Estimated by a model fitted to DFT

Task: estimate the ML-predicted r²SCAN+rVV10 result for HfTe2(0001) [P-3m1] grown on SrWO4(112) [I4_1/a] (remark: this method failed a lab check: work of separation).
Answer: work of separation 0.3 J/m²

Q: What does ML-predicted r²SCAN+rVV10 give for Co2FeAl(100) [Fm-3m] grown on W(100) [Pm-3n]?
A: The work of separation is 5 J/m².

Task: estimate the ML-predicted r²SCAN+rVV10 result for R-3m HgIn(10-14) on Fm-3m LaMg3(100).
Answer: work of separation 2 J/m²

Q: What does ML-predicted r²SCAN+rVV10 give for Nb3Sn(100) [Pm-3n] grown on TaON(100) [P2_1/c] (remark: this method failed a lab check: work of separation)?
A: The work of separation is 2.9 J/m².

Task: estimate the ML-predicted r²SCAN+rVV10 result for V2C(010) [Pbcn] grown on ThIr5(11-21) [P6/mmm].
Answer: work of separation 5.6 J/m²

Task: estimate the ML-predicted r²SCAN+rVV10 result for Re(0001) on TiAl-ended Ti3AlN(111) (antiperovskite structure) (remark: this method has passed no lab check, and failed one on pairs that react).
Answer: work of separation 5.2 J/m²

Q: What does ML-predicted r²SCAN+rVV10 give for TiSi2(010) [Fddd] grown on Ni3P(101) [I-4]?
A: The work of separation is 3.6 J/m².

Task: estimate the ML-predicted r²SCAN+rVV10 result for Pnma PdGe(101) on P63/mmc Lu(10-10).
Answer: work of separation 3.3 J/m²

Q: What does ML-predicted r²SCAN+rVV10 give for P63/mmc Lu(10-11) on Pm-3n V3Ge(100)?
A: The work of separation is 3.4 J/m².

Task: estimate the ML-predicted r²SCAN+rVV10 result for Al3Sc(111) in contact with Sr-terminated SrZrO3(010) (remark: this method failed a lab check: a work of adhesion's change between two substrates).
Answer: work of separation 1.1 J/m²

Q: What does ML-predicted r²SCAN+rVV10 give for BaSe(100) [Fm-3m] grown on TlBiTe2(10-14) [R-3m]?
A: The work of separation is 0.7 J/m².

Task: estimate the ML-predicted r²SCAN+rVV10 result for Pd(001) in contact with Ti-terminated Ti2SnC(0001) (remark: this method has passed no lab check, and failed one on pairs that react).
Answer: work of separation 5.6 J/m²

Task: estimate the ML-predicted r²SCAN+rVV10 result for Al(111) [Fm-3m] grown on Sc3InN(100) [Pm-3m].
Answer: work of separation 2 J/m²

Task: estimate the ML-predicted r²SCAN+rVV10 result for Pnma IrGe(001) on R-3m Ba3P2O8(01-15) (remark: this method failed a lab check: work of separation).
Answer: work of separation 0.8 J/m²

Q: What does ML-predicted r²SCAN+rVV10 give for Pt2Si(101) [I4/mmm] grown on InBi(001) [P4/nmm]?
A: The work of separation is 1.3 J/m².

Task: estimate the ML-predicted r²SCAN+rVV10 result for Mn5Ge3(10-10) [P6_3/mcm] grown on SrMg(100) [Pm-3m].
Answer: work of separation 2 J/m²

Q: What does ML-predicted r²SCAN+rVV10 give for MgAg(110) [Pm-3m] grown on CdCl2(0001) [R-3m] (remark: this method failed a lab check: work of separation)?
A: The work of separation is 0.3 J/m².

Task: estimate the ML-predicted r²SCAN+rVV10 result for ScS(100) [Fm-3m] grown on RbAlF4(001) [P4/mbm] (remark: this method failed a lab check: work of separation).
Answer: work of separation 0.1 J/m²

Task: estimate the ML-predicted r²SCAN+rVV10 result for MoO2(001) [P4_2/mnm] grown on ZrSiSe(001) [P4/nmm].
Answer: work of separation 1.3 J/m²

Q: What does ML-predicted r²SCAN+rVV10 give for W(110) [Im-3m] grown on Ge2ON2(110) [Cmc2_1] (remark: this method failed a lab check: work of separation)?
A: The work of separation is 2.7 J/m².

Task: estimate the ML-predicted r²SCAN+rVV10 result for P63/mmc Pt2B(0001) on P6322 BaAl2O4(0001) (remark: this method failed a lab check: work of separation).
Answer: work of separation 1.6 J/m²

Q: What does ML-predicted r²SCAN+rVV10 give for CoSi2(111) [Fm-3m] grown on ZrN(100) [Fm-3m]?
A: The work of separation is 2.3 J/m².

Q: What does ML-predicted r²SCAN+rVV10 give for P63/mmc Dy(0001) on Fd-3m HfMo2(111)?
A: The work of separation is 3.8 J/m².

Q: What does ML-predicted r²SCAN+rVV10 give for W2B(101) [I4/mcm] grown on Pt(111) [Fm-3m]?
A: The work of separation is 5.3 J/m².

Q: What does ML-predicted r²SCAN+rVV10 give for AgMg(110) in contact with N-terminated MoN(11−20) (remark: this method has passed no lab check, and failed one on pairs that react)?
A: The work of separation is 1.6 J/m².

Task: estimate the ML-predicted r²SCAN+rVV10 result for R-3m NaYS2(0001) on Pnma SrY2O4(100).
Answer: work of separation 0.8 J/m²

Task: estimate the ML-predicted r²SCAN+rVV10 result for Au(100) [Fm-3m] grown on ScAuSn(100) [F-43m] (remark: this method failed a lab check: work of separation).
Answer: work of separation 2.5 J/m²

Task: estimate the ML-predicted r²SCAN+rVV10 result for CuAlS2(110) [I-42d] grown on ZrS3(001) [P2_1/m].
Answer: work of separation 0.3 J/m²

Task: estimate the ML-predicted r²SCAN+rVV10 result for Ag(111) [Fm-3m] grown on BeO2H2(001) [P2_12_12_1] (remark: this method failed a lab check: work of separation).
Answer: work of separation 0.4 J/m²

Q: What does ML-predicted r²SCAN+rVV10 give for Sr(111) in contact with MoSi2(001) (remark: this method has passed no lab check, and failed one on pairs that react)?
A: The work of separation is 2.2 J/m².

Q: What does ML-predicted r²SCAN+rVV10 give for Nb(100) [Im-3m] grown on Nb5N6(10-10) [P6_3/mcm]?
A: The work of separation is 4 J/m².

Q: What does ML-predicted r²SCAN+rVV10 give for BaSnO3(110) [Pm-3m] grown on ZnSnP2(110) [I-42d]?
A: The work of separation is 1.4 J/m².